Rough figures, taken from calculations and perturbed at random

Calculations on Ca on Ga's site next to Zn on Ga's site in β-Ga2O3 with approximate HSE06 (remark: the host may rearrange around Ca_Ga–Zn_Ga(+1)) yield an association energy for Ca_Ga(0) + Zn_Ga(+1) → Ca_Ga–Zn_Ga(+1) of 0.07 eV.
Calculations on a single Mg atom replacing Al paired with C at a site normally held by Al at nearest-neighbour distance in α-Al2O3 (space group R-3c) with approximate HSE06 yield a neutral binding energy of 4.87 eV.
Calculations on C on O's site next to Ti on Hf's site in polar orthorhombic HfO2 with approximate HSE06 yield an association energy for C_O(-2) + Ti_Hf(-1) → C_O–Ti_Hf(-3) of -0.65 eV.
With approximate HSE06, we obtain for the nearest-neighbour configuration of the Li-on-Ga substitution and substitutional S on the N site in wurtzite GaN an energy gain upon Li_Ga(-2) + S_N(+1) → Li_Ga–S_N(-1) of 2.14 eV.
Calculations on the S_Si-N_i pair in silicon with approximate HSE06 yield an association energy for S_Si(+1) + N_i(0) → S_Si–N_i(+1) of 1.88 eV.
Calculations on the first-neighbour pair formed by substitutional La on the Zr site and Nb substituting for Zr in monoclinic ZrO2 (space group P21/c) with approximate HSE06 (remark: the host may rearrange around La_Zr–Nb_Zr(+2); the host may rearrange around La_Zr(+2)) yield a binding energy with the Fermi level at the host's own trapped hole's level of 0.19 eV.